These calculated values have been blurred a little, so none is exact

crystal & symmetry & case & method & result \\
\hline
2H-WS2 & P6_3/mmc, no. 194 & Mo-vacancy pair (Mo_{W}–Va_{S}) & approximate HSE06 & complex binding energy (p-type limit, E_F = E_v, energy cost of separating the pair) -0.22 eV \\
Si & - & Au-H pair (Au_{Si}–H_{i}) & approximate HSE06 & complex binding energy (neutral pair from neutral constituents, energy cost of separating the pair) 1.55 eV \\